Estimated by a model fitted to DFT

## wurtzite AlN, Cl_N-K_Al pair
surrogate HSE06 results
remark: shallow levels aren't counted
ε(+2/+1) measured down from the conduction band edge: 4.83 eV

## alpha-Al2O3 in R-3c, Fe_Al substitution next to a Fe_Al substitution
ML-predicted HSE06 results
remark: shallow levels aren't counted
depth of the 0/-1 level below the CBM: 3.95 eV

## Hf0.5Zr0.5O2 in hafnia's polar orthorhombic form, with Hf and Zr in alternate (001) planes, extra H atom between lattice sites paired with Mn on the Zr sublattice at nearest-neighbour distance
surrogate HSE06 results
remark: shallow levels aren't counted
distance of the +1/0 level below the conduction band: 3.94 eV

## polar orthorhombic HfO2, Se at a site normally held by O paired with interstitial Mn at nearest-neighbour distance
ML-estimated HSE06 results
remark: shallow levels aren't counted
+6/+5 level below the conduction band minimum: 5.2 eV

## wurtzite GaN, substitutional boron on the gallium sublattice next to an extra, interstitial iron atom
ML-estimated HSE06 results
remark: shallow levels aren't counted
+2/+1 transition level relative to the CBM (downward): 1.88 eV

## diamond cubic Si in Fd-3m, interstitial Cr next to interstitial Li
estimated HSE06 results
remark: shallow levels aren't counted
transition level below conduction band (+2/+1): 0.51 eV

## cuprite Cu2O, Cl occupying one O site with one C atom in place of a host O atom as its nearest neighbour
estimated HSE06 results
remark: shallow levels aren't counted
transition level below conduction band (-1/-2): 0.18 eV

## quartz (SiO2) in P3221, As on the Si sublattice next to O at a site normally held by Si
ML-predicted HSE06 results
remark: shallow levels aren't counted
+2/+1 transition level relative to the CBM (downward): 6.84 eV

## 2H-WS2 in P63/mmc, P-on-W substitution and a vacancy on the W sublattice on neighbouring sites
ML-estimated HSE06 results
remark: shallow levels aren't counted
energy of the -1/-2 transition below the conduction band bottom: 0.75 eV